Surrogate-model predictions (not simulated directly)

[ML-r2SCAN with HSE06 band edges] aluminium niobate (AlNbO₄) (P1̄, No. 2), O interstitial (remark: further charges may be stable): transition level above valence band (+1/0) = 1.54 eV
[ML-HSE06] Ge4SeS3 (P-1), interstitial S (remark: further charges may be stable): transition level above valence band (+1/0) = 0.20 eV
[ML-HSE06] BaSc₂TeSe₂S (Cmcm, No. 63), Se vacancy defect (remark: further charges may be stable): transition level above valence band (+1/0) = 1.27 eV
[ML-HSE06] Ag₂InAlO₄ (R3̄m, No. 166), Ag interstitial (remark: further charges may be stable): transition level above valence band (+1/0) = 2.01 eV
[ML-HSE06] MgMoO4 (P2/c), N on O's site (remark: further charges may be stable): transition level above valence band (+1/0) = 1.76 eV
[ML-r2SCAN with HSE06 band edges] Ca₂HfO₄ (Pbam, No. 55), Cl dopant on an O site (remark: further charges may be stable): transition level above valence band (+1/0) = 5.12 eV
[ML-HSE06] Ca6Bi2AsP (P21/c), Po on As's site (remark: further charges may be stable): transition level above valence band (+1/0) = 1.41 eV
[ML-DD-RSH-CAM] PtSi₃As₂ (P1, No. 1), vanadium dopant on an As site (remark: further charges may be stable): transition level above valence band (+1/0) = 0.01 eV
[ML-HSE06] MgAs₂ (I4₁22, No. 98), I dopant on an As site (remark: further charges may be stable): transition level above valence band (+1/0) = 1.20 eV
[ML-r2SCAN with HSE06 band edges] Bi₆ZnO₇(PO₄)₂ (C2, No. 5), F dopant on an O site (remark: further charges may be stable): transition level above valence band (+1/0) = 3.67 eV
[ML-HSE06] zinc hexafluorostannate (ZnSnF₆) (R3̄, No. 148), S dopant on a F site (remark: further charges may be stable): transition level above valence band (+1/0) = 2.99 eV
[ML-HSE06] magnesium metatitanate (MgTiO₃) (R3c, No. 161), N dopant on an O site (remark: further charges may be stable): transition level above valence band (+1/0) = 1.97 eV
[ML-r2SCAN+rVV10 with HSE06 band edges] BaCu₂GeSe₄ (P3₁21, No. 152), Sb dopant on a Ge site (remark: further charges may be stable): transition level above valence band (+1/0) = 0.88 eV
[ML-HSE06] scandium orthotantalate (ScTaO₄) (Pnc2, No. 30), W dopant on a Ta site (remark: further charges may be stable): transition level above valence band (+1/0) = 3.67 eV
[ML-HSE06] MgO (Fm-3m), interstitial Li (remark: further charges may be stable): transition level above valence band (+1/0) = 6.60 eV
[ML-HSE06] K2LaBiS4 (P2/m), S on La's site (remark: further charges may be stable): transition level above valence band (+1/0) = 0.92 eV